Formula	Symmetry	Functional	550 nm reflectance [%]
Sr2CaGa	P4/mmm	ML-r2SCAN	65
gold magnesium phosphide AuMg2P4	P3m1	ML-r2SCAN+rVV10	29
ZnMg2Co intermetallic	P4mm	ML-r2SCAN	62
Ti2SbPt	R3m	ML-r2SCAN	49
Zr4Zn3In intermetallic	Cmmm	ML-r2SCAN	51
CoZnIn	Pmmm	ML-r2SCAN	51
holmium nickel boride HoNi12B6	R-3m	ML-r2SCAN	54
lanthanum cobalt antimonide La4CoSb	P21/m	ML-r2SCAN	49
SrMg6P2	Pa-3	ML-r2SCAN	50
BaHfPdS3	Cmcm	ML-r2SCAN	36
lutetium iridium silicide LuIr2Si2	I4/mmm	ML-r2SCAN	48
strontium thorium silicide SrTh4Si4	I4/m	ML-r2SCAN	51
Ba2CdAg	Fm-3m	ML-r2SCAN	44
SrRh2Pt4 intermetallic	I4/mmm	ML-r2SCAN	63
Zr5AlPb3 intermetallic	P63/mcm	ML-r2SCAN	49
ZrScIn6Fe3Ni8	P-1	ML-r2SCAN	54